Surrogate-model predictions

Q: What does surrogate DFT-HSE06 give for a K–vacancy defect pair (K_C–V_C) in C (Fd-3m)?
A: The binding energy of the complex (neutral defects, positive means attraction) is 10.2 eV.

Q: What does ML-estimated DFT-HSE06 give for Pd on Si's site next to interstitial Cl in diamond cubic Si (Fd-3m)?
A: The binding energy of the complex (Fermi energy at mid-gap, positive means attraction) is 0.98 eV.

Task: estimate the estimated DFT-HSE06 result for Sr on Al's site next to Ta on Al's site in zinc-blende AlAs (F-43m).
Answer: binding energy of the complex (Fermi energy at mid-gap, positive means attraction) 0.67 eV

Q: What does ML-predicted DFT-HSE06 give for interstitial Cr next to interstitial Ga in wurtzite GaN (P63mc) (remark: shallow levels aren't counted)?
A: The ε(+/0) − Ev is 3.06 eV.

Task: estimate the ML-DFT-HSE06 result for Cu on Hf's site next to Ti on Zr's site in HfZrO4 (Pc) (an ordered alloy).
Answer: binding energy of the complex ((Cu_Hf–Ti_Zr)[3−] from Cu_Hf[3−] + Ti_Zr[0], positive means attraction) 0.37 eV

Task: estimate the estimated DFT-HSE06 result for a B–Sn defect pair (B_In–Sn_In) in InGaZnO4 (P2/m) (an ordered alloy).
Answer: binding energy of the complex (neutral defects, positive means attraction) 0.06 eV

Q: What does surrogate DFT-HSE06 give for an I–Fe defect pair (I_O–Fe_i) in alpha-SnO (P4/nmm) (remark: shallow levels aren't counted)?
A: The ε(2+/+) − Ev is 0.32 eV.

Task: estimate the ML-DFT-HSE06 result for a Si–vacancy defect pair (Si_S–V_S) in molybdenite (MoS2) (P63/mmc).
Answer: binding energy of the complex (neutral defects, positive means attraction) 0.72 eV

Q: What does ML-predicted DFT-HSE06 give for P on Al's site next to Ta on Al's site in α-Al2O3 (R-3c)?
A: The binding energy of the complex ((P_Al–Ta_Al)[0] from P_Al[0] + Ta_Al[0], positive means attraction) is 1.98 eV.

Q: What does estimated DFT-r2SCAN give for migration of the P_As–V_As pair in GaAs (3+ charge state)?
A: The migration barrier is 1.99 eV.

Task: estimate the estimated DFT-r2SCAN result for interstitial W diffusion in rutile SnO2 (1+ charge state).
Answer: migration barrier 1.16 eV

Q: What does ML-estimated DFT-HSE06 give for interstitial Cu diffusion in MgO (2+ charge state)?
A: The migration barrier is 0.87 eV.

Q: What does ML-predicted DFT-HSE06 give for Br on O's site next to interstitial H in β-Ga2O3 (C2/m)?
A: The binding energy of the complex (Fermi energy at the conduction band edge, positive means attraction) is -0.36 eV.

Task: estimate the ML-DFT-HSE06 result for an In–Be defect pair (In_B–Be_i) in h-BN.
Answer: binding energy of the complex (Fermi energy at the valence band edge, positive means attraction) 0.83 eV

Q: What does estimated DFT-HSE06 give for migration of the Nb_La–V_La pair in hexagonal La2O3 (1- charge state)?
A: The migration barrier is 2.06 eV.

Q: What does ML-DFT-HSE06 give for a Cl–Lu defect pair (Cl_O–Lu_Si) in zircon-type ZrSiO4?
A: The binding energy of the complex (neutral defects, positive means attraction) is 5.84 eV.

Q: What does ML-predicted DFT-r2SCAN give for Co migration by the interstitial mechanism in Y2O3 (Ia-3) (bixbyite, charge 0)?
A: The migration barrier is 0.8 eV.

Q: What does estimated DFT-HSE06 give for a Be–Hf defect pair (Be_Zr–Hf_Zr) in monoclinic ZrO2 (P21/c)?
A: The binding energy of the complex ((Be_Zr–Hf_Zr)[2+] from Be_Zr[2+] + Hf_Zr[0], positive means attraction) is 0.03 eV.

Task: estimate the ML-predicted DFT-HSE06 result for an Ag–Mo defect pair (Ag_Hf–Mo_Hf) in HfO2 (Pca21) (remark: shallow levels aren't counted).
Answer: ε(2−/3−) − Ev 3.79 eV

Q: What does estimated DFT-r2SCAN give for interstitial Cr diffusion in rutile GeO2 (3+ charge state)?
A: The migration barrier is 1.62 eV.

Q: What does ML-estimated DFT-HSE06 give for a Bi–C defect pair (Bi_Ge–C_Si) in zinc-blende SiGe (an ordered alloy)?
A: The binding energy of the complex (neutral defects, positive means attraction) is 0.43 eV.

Task: estimate the ML-DFT-HSE06 result for a Be–C defect pair (Be_Si–C_O) in low quartz (SiO2).
Answer: binding energy of the complex (neutral defects, positive means attraction) 5.38 eV

Q: What does surrogate DFT-HSE06 give for an Y–Ni defect pair (Y_Al–Ni_i) in AlN?
A: The binding energy of the complex ((Y_Al–Ni_i)[+] from Y_Al[0] + Ni_i[+], positive means attraction) is 0.27 eV.

Q: What does ML-estimated DFT-HSE06 give for a F dopant on a C site adjacent to a vanadium dopant on a C site in 4H-SiC (P63mc)?
A: The binding energy of the complex (neutral defects, positive means attraction) is 1.9 eV.